Machine-learning estimates, not calculations

Crystal, Method, Work of separation [J/m²]
Fm-3m Co2FeAl(111) on P63/mmc PdTe(10-11), estimated r²SCAN+rVV10, 2.8
Pm-3n V3Sn(111) covered by Im-3m V(100), estimated r²SCAN+rVV10, 4.5